{"compound": "nickel palladium phosphide Ni₈PdP₂", "space_group": "P1̄, No. 2", "method": "ML-r2SCAN", "reflectance (λ = 650 nm) [%]": 60.6}